# Approximate values from a learned model for materials that may not exist

HoGeC3 (No. 62), (112) facet
functional: ML-RPBE
RPBE ΔE_ads(*O): -0.67 eV

MoHfSi4 (No. 38), (001) facet
functional: an ML model of the study of adsorption in HSE06 (starting from r²SCAN's structures)
H adsorption energy (HSE06): -0.52 eV

Ti3Te6Pd16Au6 (C2/m), (100) surface
functional: ML-RPBE
RPBE ΔE_ads(*O): 1.61 eV

MgSi2 (No. 62), (102) facet
functional: ML-RPBE
RPBE ΔE_ads(*O): -1.52 eV

Ru4Ag3SrO12 (No. 12), (010) facet
functional: ML-r2SCAN
ΔE_ads(CO) at the r²SCAN level: -1.34 eV

MgRh3O8 (C2/m), (80-1) surface
functional: an ML model of the study of adsorption in HSE06+D4 (starting from r²SCAN's structures)
ΔE_ads(OH) at the HSE06-D4 level: 0.85 eV

ScPt3 (P63/mmc), (11-20) surface
functional: ML-RPBE
energy of adsorption of CO (GGA-RPBE): -1.58 eV

Al2W3C (No. 213), (110) facet
functional: ML-r2SCAN
energy of fluorine adsorption with the regularized-restored SCAN (r²SCAN) functional: -1.97 eV

In3GaAs4 (Pmn21), (010) surface
functional: an ML model of the study of adsorption in HSE06+D4 (starting from r²SCAN's structures)
oxygen adsorption energy E_ads at the HSE06-D4 level: 1.49 eV

AlBiBa2O6 (No. 164), (01-12) facet
functional: an ML model of the study of adsorption in HSE06+D4 (starting from r²SCAN's structures)
hydrogen adsorption energy E_ads at the HSE06-D4 level: -2.27 eV

Ag5Yb3La5Sb4 (No. 186), (30-31) facet
functional: ML-r2SCAN
energy of fluorine adsorption with the regularized-restored SCAN (r²SCAN) functional: -3.24 eV

ordered Ba0.8Ca0.2Mg (No. 123), (103) facet
functional: ML-r2SCAN
energy of fluorine adsorption with the regularized-restored SCAN (r²SCAN) functional: -3.00 eV

Ni3Lu5Y3Ge9 (No. 63), (021) facet
functional: an ML model of the study of adsorption in HSE06+D4 (starting from r²SCAN's structures)
nitrogen adsorption energy E_ads at the HSE06-D4 level: -1.25 eV

Al2Mn3Hf (No. 164), (0001) facet
functional: ML-BEEF-vdW, on RPBE's structures
CO adsorption energy (BEEF-vdW): -1.71 eV

Cu3Be (No. 65), (110) facet
functional: an ML model of the study of adsorption in HSE06+D4 (starting from r²SCAN's structures)
ΔE_ads(CO) at the HSE06-D4 level: -1.10 eV

SnPdSr (No. 189), (11-21) facet
functional: ML-RPBE
RPBE ΔE_ads(*H): -0.18 eV

SrMg30CoO32 (P4/mmm), (110) surface
functional: an ML model of the study of adsorption in HSE06 (starting from r²SCAN's structures)
E_ads of NH3 (HSE06): -0.83 eV

Y3RhPd2 (P4/mmm), (111) surface
functional: ML-r2SCAN
energy of oxygen adsorption with the regularized-restored SCAN (r²SCAN) functional: -2.36 eV

Ag2CdZn (P4/mmm), (111) surface
functional: ML-RPBE
RPBE ΔE_ads(*N): 1.82 eV

HfCaN2 (No. 166), (0001) facet
functional: an ML model of the study of adsorption in HSE06 (starting from r²SCAN+rVV10's structures)
E_ads of CO (HSE06): -1.56 eV

VN (No. 225), (100) facet
functional: ML-RPBE
RPBE ΔE_ads(*H): 0.27 eV

PdTaZr2 (No. 123), (113) facet
functional: ML-RPBE
RPBE ΔE_ads(*O): -2.86 eV

η-carbide-type Co2Hf4N, (111) facet
functional: ML-RPBE
energy of adsorption of OH (GGA-RPBE): -2.11 eV

SnPd14Mg (No. 123), (115) facet
functional: ML-RPBE
RPBE ΔE_ads(*H): -0.48 eV